According to ML-r2SCAN+rVV10, a neutral Nb vacancy defect in monoclinic intermetallic NbAg₃ (No. 11) (Nb-rich limit) has an E_form of 1.90 eV.
According to ML-r2SCAN with HSE06 band edges, Ni on the Mg site in tetragonal MgZn₄O₅ (magnesium zinc oxide) (No. 119) (remark: further charges may be stable) has a charge-state transition level (-/0) referenced to the VBM of 3.39 eV.